Estimates, from a fitted model

Al$_4$SiN$_4$ / ML-estimated hardness / 18.4 GPa
A: KAu(NH$_2$)$_4$ (P4/n, #85) has an ML-estimated highest phonon frequency of 390 meV.